Machine-learning estimates, not calculations

Within estimated r2SCAN+rVV10, a Pt (111)/δ-MoN-type MoN (10−11) stack (remark: this method has passed no lab check, and failed one on pairs that react) is found to have a work of separation of 3.7 J/m². CuSe$_{2}$ (010) (Pnnm) on top of NbPd$_{3}$ (112) (I4/mmm) was studied in estimated r2SCAN+rVV10, where its work of separation equals 1.9 J/m². Within estimated r2SCAN+rVV10, CoPt (100) (P4/mmm) on top of Hf$_{3}$AlN (001) (Cmcm) is found to have a work of separation of 4.4 J/m². Within estimated r2SCAN+rVV10, MoP$_{2}$ (021) (Cmc2$_{1}$) on top of YOF (0001) (R-3m) (remark: this method failed a lab check: work of separation) is found to have a work of separation of 0.4 J/m². Within estimated r2SCAN+rVV10, CaTe (100) (Fm-3m) on top of CdSe (100) (F-43m) is found to have a work of separation of 0.7 J/m². Within estimated r2SCAN+rVV10, P6222 NbSi2(10-10) on I4/mmm In(110) is found to have a work of separation of 2.1 J/m². Within estimated r2SCAN+rVV10, Cu$_{3}$Al (021) (Pmmn) on top of BaS$_{3}$ (100) (P-42$_{1}$m) (remark: this method failed a lab check: work of separation) is found to have a work of separation of 1.6 J/m². a RuAl (110)/CrB-type YSi (010) stack was studied in estimated r2SCAN+rVV10 (remark: this method has passed no lab check, and failed one on pairs that react), where its work of separation equals 2.8 J/m². Nb$_{6}$C$_{5}$ (021) (C2/m) on top of Re (0001) (P6$_{3}$/mmc) was studied in estimated r2SCAN+rVV10, where its work of separation equals 4.2 J/m². Within estimated r2SCAN+rVV10, Cmcm ZrSi2(001) on R-3m PtCoO2(0001) is found to have a work of separation of 6.1 J/m². the hexagonal WSe2(0001)/cubic Rb2PtCl6(111) interface was studied in estimated r2SCAN+rVV10, where its work of separation equals 0.3 J/m². Within estimated r2SCAN+rVV10, Fe (110) (Im-3m) on top of YSi$_{2}$ (11-20) (P6/mmm) is found to have a work of separation of 3.1 J/m². Within estimated r2SCAN+rVV10, LaRu$_{2}$ (100) (Fd-3m) on top of Lu (10-10) (P6$_{3}$/mmc) is found to have a work of separation of 3.5 J/m². Within estimated r2SCAN+rVV10, Y$_{2}$C (0001) (R-3m) on top of Ag (111) (Fm-3m) is found to have a work of separation of 2.5 J/m². YOF (01-12) (R-3m) on top of Ba$_{2}$ZnAs$_{2}$ (110) (Ibam) was studied in estimated r2SCAN+rVV10, where its work of separation equals 0.4 J/m². Pnma SrNbO3(100) on P4/mmm MnGa(001) was studied in estimated r2SCAN+rVV10, where its work of separation equals 2.4 J/m². Within estimated r2SCAN+rVV10, a Ca (111)/FeB-type TiSi (110) stack (remark: this method has passed no lab check, and failed one on pairs that react) is found to have a work of separation of 1.9 J/m². TbPO$_{4}$ (100) (I4$_{1}$/amd) on top of Cu$_{2}$CdSnTe$_{4}$ (101) (I-42m) was studied in estimated r2SCAN+rVV10, where its work of separation equals 0.4 J/m². SrGa$_{4}$ (103) (I4/mmm) on top of KErTe$_{2}$ (10-11) (R-3m) was studied in estimated r2SCAN+rVV10 (remark: this method failed a lab check: work of separation), where its work of separation equals 0.7 J/m². Within estimated r2SCAN+rVV10, Pr (0001) (P6$_{3}$/mmc) on top of FeSi$_{2}$ (110) (Cmce) (remark: this method failed a lab check: work of separation) is found to have a work of separation of 3.6 J/m². Within estimated r2SCAN+rVV10, HfO$_{2}$ (111) (Fm-3m) on top of CsBr (110) (Pm-3m) is found to have a work of separation of 0.4 J/m². Within estimated r2SCAN+rVV10, Pm-3m PaIr3(110) on P-4m2 InGaAs2(112) [zincblende (110)] (remark: this method failed a lab check: work of separation) is found to have a work of separation of 3.3 J/m². Within estimated r2SCAN+rVV10, PaIr$_{3}$ (111) (Pm-3m) on top of NaNO$_{3}$ (0001) (R-3c) (remark: this method failed a lab check: work of separation) is found to have a work of separation of 1.7 J/m². Within estimated r2SCAN+rVV10, NbAs (001) (I4$_{1}$md) on top of Pd$_{7}$Se$_{4}$ (100) (P2$_{1}$2$_{1}$2) is found to have a work of separation of 3.7 J/m². Within estimated r2SCAN+rVV10, I4/mmm Na2HgO2(001) on P42/mnm SnO2(100) is found to have a work of separation of 0.4 J/m². Fddd TiSi2(010) on R-3m Ti5Al2C3(0001) was studied in estimated r2SCAN+rVV10, where its work of separation equals 4 J/m². R-3m MoB2(10-14) on Im-3m K(100) was studied in estimated r2SCAN+rVV10, where its work of separation equals 1.2 J/m². Within estimated r2SCAN+rVV10, BaAg$_{2}$ (011) (Imma) on top of WC (10-11) (P-6m2) is found to have a work of separation of 1.8 J/m². Within estimated r2SCAN+rVV10, Cu$_{3}$TaS$_{4}$ (110) (P-43m) on top of Bi$_{2}$In$_{4}$S$_{9}$ (001) (P2$_{1}$/m) is found to have a work of separation of 0.7 J/m². Within estimated r2SCAN+rVV10, Pm-3m MgAg(111) on P4/nmm LaCuOS(001) (remark: this method failed a lab check: work of separation) is found to have a work of separation of 1.9 J/m². Within estimated r2SCAN+rVV10, TiH$_{2}$ (101) (I4/mmm) on top of Ba$_{3}$SnO (110) (Pm-3m) is found to have a work of separation of 0.7 J/m². Re (0001) (P6$_{3}$/mmc) on top of GeTe (111) (Fm-3m) was studied in estimated r2SCAN+rVV10 (remark: this method failed a lab check: work of separation), where its work of separation equals 2.4 J/m².